At the ML-r2SCAN meta-GGA level, RbBaSnNbO6 [P4/nmm] shows a CBM effective mass of 1.21 mₑ.
According to ML-r2SCAN meta-GGA, LiCd2H3S2O10 [C2/m] has a CBM effective mass of 0.50 mₑ.
At the ML-r2SCAN meta-GGA level, CaSiTeO6 [P-31c] shows a CBM effective mass of 0.62 mₑ.
At the ML-r2SCAN meta-GGA level, Rb3Ca2F7 [P42/mnm] shows a CBM effective mass of 0.56 mₑ.
At the ML-r2SCAN+rVV10 level, SrHfBr6 [P-31m] shows a CBM effective mass of 2.49 mₑ.
According to ML-r2SCAN+rVV10, Fr2Na2CdAs2 [R-3m] has a CBM effective mass of 0.196 mₑ.
According to ML-r2SCAN+rVV10, C4H5N3S5 [Cmc21] has a CBM effective mass of 3.0 mₑ.
At the ML-r2SCAN meta-GGA level, Ca2Ru3O8 [C2/m] shows a CBM effective mass of 5.9 mₑ.